Properties predicted by machine learning.

When La<sub>x</sub>Y<sub>1−x</sub>InO<sub>3</sub> (x = 0.5)/La<sub>0.5</sub>Y<sub>0.5</sub>Al<sub>0.75</sub>Lu<sub>0.25</sub>O<sub>3</sub>, (001) orientation, at the in-plane lattice constant of YScO<sub>3</sub> is calculated with an ML model of a dielectric-dependent hybrid + SOC (remark: this method failed a lab check), the valence band offset ΔE<sub>v</sub> (positive if lower in La<sub>0.5</sub>Y<sub>0.5</sub>Al<sub>0.75</sub>Lu<sub>0.25</sub>O<sub>3</sub>) is 0.15 eV.

When Si<sub>7</sub>Br<sub>4</sub>P<sub>2</sub>F<sub>2</sub> (space group P-1, No. 2) is calculated with ML-HSE06, the predicted E<sub>g</sub> is 2.07 eV.

We ran ML-HSE06 on NH<sub>4</sub>Ge(SO<sub>4</sub>)<sub>2</sub>·H<sub>2</sub>O (space group P2<sub>1</sub>/c, No. 14) and found that its predicted E<sub>g</sub> is 6.23 eV.

When Al<sub>3</sub>Pt<sub>5</sub> (space group Pbam, No. 55) is calculated with ML-PBEsol, the enthalpy of formation is -0.89 eV per atom.

We ran ML-r²SCAN on Ge<sub>0.87</sub>Na<sub>0.13</sub>O<sub>1.8</sub> glass (remark: a learned potential made the glass) and found that its static dielectric constant is 6.72.

When the point defect N<sub>Se</sub> in SnCuLa<sub>3</sub>Se<sub>7</sub> (space group P6<sub>3</sub>, No. 173) is calculated with ML-HSE06 (remark: further charges may be stable), the (-1/0) CTL above the VBM is 0.44 eV.

When SnCrInF<sub>6</sub> (space group P3m1, No. 156) is calculated with ML-r2SCAN+U, the electron effective mass m* is 2.04 m_e.

We ran ML-r2SCAN with HSE06 band edges on the point defect V<sub>Be</sub> in PbBeAg<sub>2</sub>S<sub>4</sub> (space group I-4, No. 82) (in the growth that favours it most) (remark: further charges may be stable) and found that its formation energy (E<sub>F</sub> = E<sub>g</sub>/2) is 1.38 eV.